Compound, Space group, Case, Functional, E_surf [J/m2]
La6Au2NS, P21/c, (001) surface, ML-r²SCAN, 0.85
BaLiSe3Y, P21/m, (001) surface, ML-r²SCAN+rVV10, 0.64
Cu6Ga2O, Fm-3m, (111) surface, ML-r²SCAN, 0.95
Ge9Hf2LaSr, Fddd, (134) surface, ML-r²SCAN, 0.87
BeCdLiN4P3Sn2, I-4, (100) surface, ML-r²SCAN, 0.84
S2SeZn3, Pna21, (010) surface, ML-r²SCAN+rVV10, 0.56
Ba2CaSb2, Ibam, (130) surface, ML-r²SCAN+rVV10, 0.57
Lu2Ni3Ge4, P21/c, (001) surface, ML-r²SCAN, 1.40
Ca12Sc2VCu9, P-1, (-111) surface, ML-r²SCAN, 0.66
CoNi2Sn, Fm-3m, (111) surface, ML-r²SCAN, 1.65
Li2O15P2U3, I41/amd, (310) surface, ML-r²SCAN, 0.57
SeP2O6, Cmcm, (001) surface, ML-r²SCAN, 0.27
TiPd4Au2, C2/m, (001) surface, ML-r²SCAN, 1.27
Co3GeSi2Zn3, Cmm2, (110) surface, ML-r²SCAN, 1.43
LaPaCo, Pnma, (100) surface, ML-r²SCAN, 1.13
CaLiSb, Pnma, (100) surface, ML-r²SCAN, 0.76
Al4Mn5Sn, C2/m, (10-2) surface, ML-r²SCAN, 1.21
B12Bi4Hf9, R-3m, (0001) surface, ML-GGA-PBEsol, 0.12
Sr4As2S, Cc, (010) surface, ML-r²SCAN+rVV10, 0.86
KSrBr3, Pnma, (103) surface, ML-r²SCAN+rVV10, 0.30
B4Ti2V, Immm, (121) surface, ML-r²SCAN+rVV10, 3.55
SrCuRh3, I4mm, (112) surface, ML-r²SCAN, 1.47
AuPdPt6Zr2, C2/m, (001) surface, ML-GGA-PBEsol, 1.43
GaLi2Ni, P42/mmc, (112) surface, ML-r²SCAN, 0.93
AgO14TiTl3V4, F-43m, (110) surface, ML-r²SCAN, 0.41
LiMgAlP2, Pna21, (001) surface, ML-r²SCAN, 0.77
Co6Mo3Ni6Rh4, P-4m2, (114) surface, ML-GGA-PBEsol, 2.61
NiRu2U, P4/mmm, (102) surface, ML-r²SCAN, 1.99
B4CaSe7, Pmn21, (110) surface, ML-r²SCAN, 0.33
AgHoMgPd, F-43m, (331) surface, ML-r²SCAN, 1.15
CsSb, P21/c, (10-1) surface, ML-r²SCAN+rVV10, 0.22
Al6Ca4O14, Cmc21, (221) surface, ML-r²SCAN, 1.29